{"compound": "Ba4Fe9O17", "space_group": "C2", "method": "ML-r²SCAN+rVV10", "B0 [GPa]": 104}
{"compound": "TaTi7Al6Co3Pd", "space_group": "Pmmm", "method": "ML-DFT (r2SCAN)", "B0 [GPa]": 145}